Q: What does ML-r2SCAN+rVV10 give for a cubic ScSe (100)/orthorhombic Ru₅Si₃ (010) stack (remark: this method failed a lab check)?
A: The ideal work of separation is 2.48 J/m².

Task: estimate the ML-r2SCAN result for Zr₂IrSi₂ [P6/mmm, #191].
Answer: shear elastic modulus 101 GPa

Task: estimate the ML-r2SCAN result for BaSc₂O(BO₃)₂ [P2₁/m, #11].
Answer: shear elastic modulus 44.5 GPa

Q: What does ML-r2SCAN give for MgCrFeSi2Pt [P-3]?
A: The estimated energy gap is 0.00 eV.

Q: What does ML-r2SCAN give for a film of Hf₄CuSi₄ on ZnSe (001)?
A: The interface energy E_int is 0.31 J/m².

Q: What does ML-HSE06 give for Cu2P2O7 [C2/m]?
A: The estimated energy gap is 4.11 eV.

Task: estimate the ML-r2SCAN+rVV10 with HSE06 band edges result for Ta(110) on PbWO4(101) (scheelite structure).
Answer: n-type Schottky barrier 1.28 eV

Task: estimate the ML-r2SCAN+rVV10 result for a-La₂O₃–PbO–B₂O₃ (37.1 mol% La₂O₃, 48.5 mol% PbO, 14.4 mol% B₂O₃) (remark: a learned potential made the glass).
Answer: E_form -2.80 eV atom⁻¹

Q: What does ML-HSE06+SOC give for In0.1875Ga0.8125P/Zn0.625Mg0.375Se on GaAs(001) (remark: this method failed a lab check)?
A: The conduction band lineup (Zn₀.₆₂₅Mg₀.₃₇₅Se measured from In₀.₁₈₇₅Ga₀.₈₁₂₅P) is -0.04 eV.

Task: estimate the ML-r2SCAN+U result for Mn2B2O7 [C2/m].
Answer: effective mass of electrons 1.59 m_0

Q: What does ML-r2SCAN give for LaPdCuIn [F4̄3m, #216]?
A: The plasma energy ħω_p is 4.69 eV.

Task: estimate the ML-r2SCAN+rVV10 result for the (211) AgCa₂AlTe₄ surface [I4̄2m, #121].
Answer: valence band maximum below the vacuum level 5.19 eV

Q: What does ML-r2SCAN give for BaY₂Ga [Cmcm, #63]?
A: The shear elastic modulus is 17.5 GPa.

Task: estimate the ML-HSE06 result for ordered In₀.₅Ga₀.₅ScTe₃ [P1, #1].
Answer: ΔHf -0.93 eV atom⁻¹

Task: estimate the ML-r2SCAN result for a film of YIn on InAlAs₂ (110).
Answer: interface energy E_int -0.63 J/m²

Task: estimate the ML-HSE06+D3 result for Cs₂MgCuTe₂ [P4̄m2, #115].
Answer: ΔHf -0.84 eV atom⁻¹

Q: What does ML-r2SCAN with HSE06 band edges give for a film of YNi₃ on Cd₂SeTe (001) (remark: this method failed a lab check)?
A: The n-type Schottky barrier is -0.30 eV.

Q: What does ML-r2SCAN and r2SCAN+rVV10 give for ScPSe₃S [P1̄, #2]?
A: The ε(0) is 9.6.

Task: estimate the ML-r2SCAN+rVV10 result for bilayer Al₂Si₄O₁₁ (remark: this method failed a lab check).
Answer: W_sep 0.239 J/m²

Q: What does ML-r2SCAN+rVV10 give for PbF₃ [P1̄, #2]?
A: The ΔHf is -2.33 eV atom⁻¹.

Q: What does ML-r2SCAN give for GdB2Pd2 [P4/mbm]?
A: The electrical resistivity at 300 K is 42.7 μΩ cm.

Task: estimate the ML-r2SCAN result for InTeIr₃Pd₈ [P4/mmm, #123].
Answer: electrical resistivity at 300 K 30.8 μΩ cm

Q: What does ML-HSE06 give for Nb on Hf's site in Y2Hf2S5Se2 [I4/mmm] (remark: further charges may be stable)?
A: The (+/0) donor level above the valence band is 0.84 eV.

Task: estimate the ML-r2SCAN result for K₄RbTmAgO₈ [R3m, #160].
Answer: bulk modulus B 51.1 GPa